{"compound": "Ti₂Tc₅N₈", "space_group": "#65", "method": "ML-DFT-LDA", "bulk modulus [GPa]": 333}
{"compound": "WP2 on O-terminated diamond(111)", "method": "ML-r2SCAN meta-GGA", "interface energy [J/m²]": -2.8}
{"compound": "Zr₅Te₄(110)/Ba₂ZrO₄(001) Schottky contact, fit 2", "method": "ML-r2SCAN+rVV10 with HSE06 band edges", "remark": "this method failed a lab check", "electron barrier [eV]": 0.6}
{"compound": "amorphous Ge43Sn14Sb11Te32", "method": "ML-r2SCAN+rVV10", "remark": "a learned potential made the glass", "density [g/cm³]": 5.7}